Estimates only: a machine-learned model predicted what each named method would give, and no value below is a calculation or measurement. Some random noise has been added.

Property: complex binding energy (sum of the two neutral formation energies minus that of the neutral pair); system: the nearest-neighbour pair of the C_O substitutional defect and an interstitial Ti atom in GeO2 (P42/mnm); estimated HSE06 value: 4.6 eV.
For Pt(111) in contact with fluorite-type CaF2(111) across an interface containing 0.23 ML of F (remark: this method failed a lab check: a work of adhesion's change between two substrates), the impurity-modified work of separation expected from estimated r2SCAN+rVV10 is 0.7 J/m².
Result for tugarinovite-type MoO2(010) covered first with C at an areal density of 5.0 nm^-2 and then with Re(0001) (remark: this method has passed no lab check, and failed one on pairs that react), estimated r2SCAN+rVV10 level, relaxed film-substrate work of separation: 2.1 J/m2.
System: the O_i defect in the interfacial region of amorphous SiO1.22N0.52/Si(001) (remark: an idealized interface; a learned potential made the glass); functional: estimated r2SCAN; segregation energy (best interface site versus semiconductor bulk, negative values favour pile-up): about -1.1 eV.
The predicted work of adhesion (energy per area to part the interface into relaxed surfaces, leaving the impurity where the energy is lower) for the Ag(001)/polar orthorhombic hafnia-type ZrO2(100) stack with a sheet density of 3.9e14 Si atoms per cm² between the layers (remark: this method failed a lab check: a work of adhesion's change between two substrates), using estimated r2SCAN+rVV10, is 0.81 J/m2.
Here the defect binding energy (pair and separate parts all uncharged, positive means bound) for the Al_i defect immediately neighbouring a substitutional Ti atom in germanium is given by estimated HSE06 as 1.6 eV.
Estimated HSE06 puts the pair binding energy (neutral charge states, negative if unbound) for the nearest-neighbour pair of the Al_Ge substitutional defect and substitutional Ni on the Ge site in SiGe (F-43m) at about 0.3 eV.
For the first-neighbour pair formed by C at a site normally held by As and interstitial N in In0.5Ga0.5As, with In and Ga in alternate (001) planes (the real alloy is mostly random) (remark: all defects neutral), the pairwise binding energy expected from estimated HSE06 is 2.0 eV.
System: a dopant-vacancy complex of composition Bi2V in Ge (Fd-3m) with a single Li interstitial attached; functional: estimated HSE06; interstitial detachment energy (cost of moving the added interstitial far from the cluster, all species neutral): 1.3 eV.
System: F at a site normally held by O directly beside the B interstitial in wurtzite ZnO; functional: estimated HSE06; pair binding energy (energy of the isolated neutral defects minus that of the neutral pair): -0.3 eV.
With exchange and correlation described by estimated HSE06, the binding energy (separated minus paired, all defects neutral) for a complex of a single F atom replacing C and one Cd atom in place of a host Si atom at nearest-neighbour separation in 3C-SiC is about 4.1 eV.
If you need the relaxed adhesion energy (work per area to split the interface, minimized over which surface keeps the impurity) for the Ta(110)/rhombohedral trifluoride-type AlF3(11-20) junction incorporating S impurities at 1.3e15 cm⁻² (remark: not checked against measurements), estimated r2SCAN gives 0.1 J/m2.
Note that the estimated r2SCAN interface segregation energy for the Pt interstitial in the interfacial region of Ca5Ge3/Si(110) (remark: an idealized interface) is -2.6 eV.
At the estimated r2SCAN level, the segregation energy (best interface site versus semiconductor bulk, negative values favour pile-up) for In at a site normally held by Si at the interface that Si(111) forms with ZrGe (remark: an idealized interface) is about -1.0 eV.
Within estimated HSE06, the pair binding energy for the Na interstitial paired with one Ru atom in place of a host Si atom at nearest-neighbour distance in HfSiO4 (I41/amd) (remark: all defects neutral) comes to 5.3 eV.
For the pair dissociation energy (energy needed to split the neutral pair into isolated neutral defects) for a complex of substitutional Re on the Si site and an extra Fe atom between lattice sites at nearest-neighbour separation in SiGe, ordered as zinc blende (the real alloy is random), the estimated HSE06 value is 2.2 eV.
Estimated r2SCAN+rVV10 interfacial work of separation (both surfaces relaxed, impurity retained by the one that binds it more strongly) for the Cu(111)/rutile-type MgF2(100) junction incorporating S at a dose of 1.3e15 cm^-2 (remark: this method failed a lab check: a work of adhesion's change between two substrates): 0.2 J/m².
We consider the 1NN complex of As at a site normally held by Ge with a single N interstitial in Ge, for which the estimated HSE06 binding energy (separated minus paired, all defects neutral) is 1.31 eV.
